At the ML-r²SCAN level, NASICON-type lithium zirconium phosphate (space group R-3c) shows a density of 3.17 g/cm³.